Estimates from a network trained on simulations for known or invented materials (not simulated directly)

[ML-r2SCAN+rVV10] SrTe (space group Fm-3m), (111)-oriented surface: ionization energy = 3.90 eV
[ML-r2SCAN] zinc blende AlN, (110)-oriented surface: ionization energy = 5.87 eV
[ML-r2SCAN] Sr2CaMoO6 (space group Fm-3m), (100)-oriented surface: ionization energy = 4.77 eV
[ML-r2SCAN+U] AlCrO3 (space group C2/c), (110)-oriented surface: ionization energy = 5.91 eV
[ML-r2SCAN] Sn2SbAu3S6 (space group C2), (001)-oriented surface: ionization energy = 5.49 eV
[ML-r2SCAN+rVV10] spinel MgSc2S4, (100)-oriented surface: ionization energy = 6.24 eV
[ML-r2SCAN] MgAl2SnPbO7 (space group Pm), (011)-oriented surface: ionization energy = 6.09 eV
[ML-r2SCAN+rVV10] SrSnB2S6 (space group R-3), (11-20)-oriented surface: ionization energy = 6.06 eV
[ML-r2SCAN] PbAl2O4 (space group Ama2), (110) surface: ionization energy = 6.22 eV
[ML-r2SCAN] Cu4TaTe4 (space group I-42m), (102)-oriented surface: ionization energy = 4.74 eV
[ML-r2SCAN] Cu2ZnMn3O8 (space group P4_332), (100)-oriented surface: ionization energy = 4.89 eV
[ML-r2SCAN+rVV10] C11H9F3N4O2 (space group P-1), (010)-oriented surface: ionization energy = 5.75 eV
[ML-r2SCAN+rVV10] KTl2YS3 (space group P21/m), (001) surface: ionization energy = 4.48 eV
[ML-r2SCAN] La8TiSi7As8O48 (space group P312), (11-22) surface: ionization energy = 6.52 eV
[ML-r2SCAN+rVV10] Na2Y2B2TeO10 (space group P21/c), (010) surface: ionization energy = 5.75 eV
[ML-r2SCAN] MnTa2O4 (space group Pnnm), (010)-oriented surface: ionization energy = 3.62 eV
[ML-r2SCAN] Rb4RhO4 (space group I4/m), (310)-oriented surface: ionization energy = 2.61 eV
[ML-r2SCAN] YSc2N3 (space group C2/m), (131)-oriented surface: ionization energy = 3.46 eV
[ML-r2SCAN+U] Zr4SiGeO12 (space group C2), (101)-oriented surface: ionization energy = 7.21 eV
[ML-r2SCAN+rVV10] Bi2Te2S (space group R-3m), (10-11) surface: ionization energy = 5.26 eV
[ML-r2SCAN+rVV10] GeOsSe (space group Pmn21), (110) surface: ionization energy = 4.94 eV
[ML-r2SCAN+U] Cu2NiTaO6 (space group P1), (101) surface: ionization energy = 6.39 eV
[ML-r2SCAN] BiAlO3 (space group P21/c), (001) surface: ionization energy = 5.62 eV
[ML-r2SCAN+rVV10] CsAuPuS3 (space group Cmcm), (110)-oriented surface: ionization energy = 3.92 eV
[ML-r2SCAN+rVV10] YIn3S6 (space group P2_1/m), (10-1)-oriented surface: ionization energy = 6.27 eV
[ML-r2SCAN+U+rVV10] InCrF6 (space group P4_2/mcm), (110)-oriented surface: ionization energy = 8.20 eV
[ML-r2SCAN] CsRuO2 (space group I-42d), (110)-oriented surface: ionization energy = 2.59 eV
[ML-r2SCAN+rVV10] ScBr3 (space group R-3), (0001)-oriented surface: ionization energy = 7.53 eV
[ML-r2SCAN] BaSi(PO4)2 (space group C2/m), (20-1)-oriented surface: ionization energy = 7.52 eV
[ML-r2SCAN] Li4Sr3Ge2N6 (space group Aem2), (001)-oriented surface: ionization energy = 2.43 eV
[ML-r2SCAN+rVV10] CdAlSiAs3 (space group Cc), (010)-oriented surface: ionization energy = 5.44 eV
[ML-r2SCAN+U] Mo2P4O15 (space group P2_1/c), (010)-oriented surface: ionization energy = 7.56 eV